Machine-learning estimates for real and hypothetical materials (not calculations)

compound, symmetry, system, theory, remark, result
Ag6GeO4(SO4), I41/amd, Al on Ge's site, "an ML model of the study of a defect (r2SCAN, against HSE06's band edges)", further charges may be stable, defect formation energy at mid-gap under the most favorable growth conditions 1.0 eV
SrPd4Ag8, I4/mmm, -, ML-DFT (r2SCAN), -, formation energy per atom -0.2 eV atom⁻¹
Fe(110) on NaTaO3(120) (orthorhombic perovskite structure), -, -, ML-r2SCAN+rVV10, this method failed a lab check, work of separation 1.4 J/m²
Cu2AsSe3, Imm2, (101) surface, ML-RPBE, -, hydrogen adsorption energy calculated with the RPBE functional -0.2 eV
Pb2SeBr2, P-3m1, -, ML-r2SCAN+rVV10, -, estimated bandgap energy 1.7 eV
"junction between β-(AlxGa1−x)2O3 (x = 0.75) and β-AlInxGa1−xO3 (x = 0.25), (001) orientation, at the in-plane lattice constant of β-AlIn0.5Ga0.5O3", -, -, an ML model of a dielectric-dependent hybrid + spin-orbit coupling, this method failed a lab check, valence band step from β-AlIn0.25Ga0.75O3 to β-Al1.5Ga0.5O3 -0.1 eV
PrPtGa, Pnma, -, ML-DFT (r2SCAN), -, formation energy per atom -1.1 eV atom⁻¹
V2C, Pbcn, (310) face, ML-DFT (r2SCAN), -, work function Φ 4.0 eV
NASICON-type PbTi4(PO4)6, -, -, ML-DFT (r2SCAN), -, bulk elastic modulus 81 GPa
"hexagonal InGaO3(10-10) covered by tetragonal tungsten disilicide (001), lattice match 3", -, -, ML-r2SCAN+rVV10, this method failed a lab check, work of separation 1.9 J/m²
Tc5Ge, P-1, (2-11) face, ML-DFT (r2SCAN), -, work function Φ 4.7 eV
MgIrTc2, Fm-3m, (01-12) surface, ML-DFT (r2SCAN), -, work function Φ 4.2 eV
a-Ag0.72Te0.28, -, -, ML-r2SCAN+rVV10, a learned potential made the glass, ρ 8.1 g cm⁻³
a-Te0.63Lu0.19Si0.18O1.905, -, -, ML-r2SCAN+rVV10, a learned potential made the glass, formation energy per atom -1.9 eV atom⁻¹
SiC, R3m, boron atom occupying a carbon lattice site (B_C), ML-hybrid DFT (HSE06), further charges may be stable, trap level Et − Ev (0/−) 0.8 eV
Mg3Zr4Zn10Ni5Au3, Imm2, -, ML-DFT (r2SCAN), -, bulk elastic modulus 120 GPa
Y2Al6Ga2Sn2O19, Pnma, "phosphorus atom occupying a tin lattice site (P_Sn), growth conditions giving the lowest defect formation energy", ML-r2SCAN with HSE06 band edges, further charges may be stable, defect formation energy at mid-gap 0.5 eV
Ga3AlP4, P-43m, (110) surface, ML-DFT (r2SCAN), -, γ_surf 1.0 J/m²
"film of ScCu2Ga on silicon(111), with segregated Cl", -, -, ML-r2SCAN with HSE06 band edges, this method failed a lab check, n-SBH 0.3 eV
amorphous Cu49Al30Hf21 oxide, -, -, ML-r2SCAN+rVV10, a learned potential made the glass, Young's modulus (Y) 113 GPa
B28H20N2, P-1, -, ML-hybrid DFT (HSE06), -, estimated bandgap energy 4.2 eV
ReTaSb, Pmn21, -, ML-HSE06 with spin-orbit coupling, -, estimated bandgap energy 0.0 eV
EuIrZn2, Cmcm, -, ML-DFT (r2SCAN), -, shear modulus G 27 GPa
Sm2Zr8CdO19, P42/nmc, -, ML-r2SCANh, without LO-TO splitting, top zone-centre optical mode 751 cm⁻¹
"junction between InxAl1−xP (x = 0.375) and InxGa1−xP (x = 0.375), (110) orientation, at the in-plane lattice constant of Ge", -, -, ML-HSE06 + spin-orbit coupling, this method failed a lab check, conduction band step from In0.375Al0.625P to In0.375Ga0.625P 0.1 eV
La3AlCr2RuS11, Cmc21, -, ML-HSE06 with spin-orbit coupling, -, estimated bandgap energy 1.4 eV
orthorhombic Ba3GeO(010) covered by cubic PrCd(100), -, -, ML-r2SCAN+rVV10, this method failed a lab check, work of separation 1.1 J/m²
Zn(0001) on NbN(110) (rock salt structure), -, -, ML-r2SCAN+rVV10, this method failed a lab check, work of separation 2.2 J/m²
GdTaO4, C2/c, "gadolinium vacancy hopping, ion charge: 3, path: the easiest", ML-HSE06 on a learned potential's paths, -, migration barrier 3.2 eV
La5Ge2Si, I4/mcm, (101) face, ML-DFT (r2SCAN), -, work function Φ 2.6 eV
Tl3AsS4, P-1, -, ML-hybrid DFT (HSE06), -, high-frequency dielectric constant 6.8
Pt2La3Ge, Pn-3m, (111) face, ML-DFT (r2SCAN), -, γ_surf 0.8 J/m²